Formula & Symmetry & Method & Remark & Result \\
\hline
ThMgAl & P-62m & ML-r2SCAN & - & ΔE$_f$ -0.27 eV atom⁻¹ \\
ordered RbNi$_4$Sb$_{1.2}$P$_{1.8}$ & P4/mmm & ML-PBEsol & - & ΔE$_f$ -0.47 eV atom⁻¹ \\
ordered YTe$_{0.5}$S$_{0.5}$ & P6$_3$/mmc & ML-r²SCAN+rVV10 & - & ΔE$_f$ -1.97 eV atom⁻¹ \\
interface of ZnSe with Hg$_{0.1875}$Zn$_{0.8125}$S$_{0.5}$Se$_{0.5}$, pseudomorphic on GaAs(001) & - & ML-HSE06 + spin-orbit coupling & this method failed a lab check & electron barrier from ZnSe into Hg$_{0.1875}$Zn$_{0.8125}$S$_{0.5}$Se$_{0.5}$ -0.42 eV \\